- La$_2$Au$_3$Zn in Fmmm, No. 69: ML-DFT (r2SCAN) formation energy -0.81 eV/atom
- Mn$_3$VO$_4$ in Cmmm, No. 65: ML-r2SCAN+U mean electron effective mass 0.37 m_e
- Cd$_3$InAsSe$_2$S in Pmm2, No. 25: ML-DFT (r2SCAN) formation energy -0.65 eV/atom
- RbPt$_3$Au$_2$ in Cmcm, No. 63: ML-DFT (r2SCAN) predicted band gap 0.00 eV
- thorium nitride chloride in R-3m, No. 166: ML-r2SCAN+D4 mean lattice thermal conductivity with one isotope of each element at 300 K by the Boltzmann equation in r2SCAN 11.7 W/(m K)
- K$_2$NaAlO$_3$ in C2/m, No. 12, V$_\text{O}^{0}$, in the oxygen-rich limit: ML-DFT (r2SCAN) formation energy 6.11 eV
- amorphous Ti74Hf26 oxide: ML-DFT (r2SCAN) (remark: a learned potential made the glass) static dielectric constant 27.3
- VCrSnP$_3$O$_{13}$ in Imma, No. 74: ML-hybrid DFT (HSE06) predicted band gap 2.59 eV
- ordered Ga$_{0.25}$Al$_{0.75}$N in Cm, No. 8, V$_\text{Ga}^{0}$, in the gallium-rich limit: ML-DFT (r2SCAN) formation energy 7.63 eV
- melt-quenched amorphous Sn$_{29}$Se$_{43}$Te$_{28}$: ML-r2SCAN+rVV10 (remark: a learned potential made the glass) density 5.37 g/cm³
- Cu$_3$Ga$_2$GeSi$_3$ in Pmmn, No. 59, (101) surface plane: ML-DFT (r2SCAN) work function 4.57 eV
- BaRh in Pnma, No. 62, Rh/Ba site exchange, charge: 0: ML-DFT (r2SCAN) energy to exchange two nearby atoms 4.35 eV
- Sc$_3$In$_2$Te$_6$ in C2/m, No. 12: ML-r2SCAN+rVV10 plasma frequency 2.22 eV
- CsCl-type YbPd(110) on tetragonal YB$_4$(100): ML-r2SCAN+rVV10 (remark: this method failed a lab check) work of separation 2.47 J/m²
- V$_6$C$_3$N in R3, No. 146, (11-20) surface plane: ML-r2SCAN+rVV10 surface energy 3.32 J/m2
- Ni2B on AlAs(001): ML-DFT (r2SCAN) interface energy 1.36 J/m²